InP with an amorphous TiO2 overlayer by ML-r2SCAN with hybrid band edges (remark: a learned potential made the glass; this method failed a lab check) => CBM of TiO2 relative to InP 1.18 eV